Machine-learning estimates, not calculations

At the surrogate r2SCAN+rVV10 level, P2$_{1}$/m Ta$_{2}$Se$_{3}$ (10$\bar{1}$) deposited on R$\bar{3}$m Th$_{3}$N$_{4}$ (0001) (remark: this method failed a lab check: work of separation) shows a separation work of 0.75 J m-2.
According to surrogate r2SCAN+rVV10, P6/mmm ScB$_{2}$ (0001) deposited on F$\bar{4}$3m CdTe (100) (remark: this method failed a lab check: work of separation) has a separation work of 1.99 J m-2.
At the surrogate r2SCAN+rVV10 level, P21/c As2Se3(010) on Fm-3m PbS(110) shows a separation work of 0.41 J m-2.
At the surrogate r2SCAN+rVV10 level, Fm-3m Pd(110) on Fm-3m GeTe(110) (remark: this method failed a lab check: work of separation) shows a separation work of 2.99 J m-2.
At the surrogate r2SCAN+rVV10 level, Cmc2$_{1}$ BaZnF$_{4}$ (110) deposited on R$\bar{3}$ CaPdF$_{6}$ (01$\bar{1}$2) shows a separation work of 0.59 J m-2.
At the surrogate r2SCAN+rVV10 level, P6$_{3}$/mmc Zr (10$\bar{1}$1) deposited on R$\bar{3}$m KLaS$_{2}$ (10$\bar{1}$1) (remark: this method failed a lab check: work of separation) shows a separation work of 1.34 J m-2.
At the surrogate r2SCAN+rVV10 level, P2$_{1}$/m TaSe$_{3}$ (10$\bar{1}$) deposited on I$\bar{4}$2d ZnCN$_{2}$ (110) (remark: this method failed a lab check: work of separation) shows a separation work of 0.27 J m-2.
At the surrogate r2SCAN+rVV10 level, Fm-3m Rb2S(111) on P3121 GeO2(10-10) shows a separation work of 0.79 J m-2.
According to surrogate r2SCAN+rVV10, Pm$\bar{3}$m MgAu (111) deposited on P6/mmm HfB$_{2}$ (0001) has a separation work of 3.47 J m-2.
According to surrogate r2SCAN+rVV10, Ccce AuSn$_{4}$ (001) deposited on Pm$\bar{3}$m ScAl$_{3}$ (111) has a separation work of 1.47 J m-2.
According to surrogate r2SCAN+rVV10, Fm$\bar{3}$m MgO (100) deposited on Pna2$_{1}$ ZnGeN$_{2}$ (010) has a separation work of 0.86 J m-2.
At the surrogate r2SCAN+rVV10 level, I4$_{1}$/amd Sn (110) deposited on Pnma GeSe (100) (remark: this method failed a lab check: work of separation) shows a separation work of 0.47 J m-2.